# Approximate values from a learned model (not first-principles results)

Within ML-r²SCAN, the (011) facet of Pb5Fe4P (Immm) is found to have an E_vac − EF of 4.00 eV. Within ML-r²SCAN+rVV10, the (010) facet of In3BIr9N2 (Imm2) is found to have an E_vac − EF of 5.03 eV. Within ML-r²SCAN, the (001) surface of Ni7Pt2Cu (P-1) is found to have an E_vac − EF of 4.82 eV. The (01-15) facet of Ti2Mn3Sb2 (R3m) was studied in ML-r²SCAN+rVV10, where its E_vac − EF equals 4.01 eV.